Neural-network predictions for possibly hypothetical materials (not first-principles results):

ML-HSE06+D3 predicts that hexagonal GdF2 (space group P63/mmc) has an E(lowest non-FM order) − E(FM) of -9 meV per magnetic atom.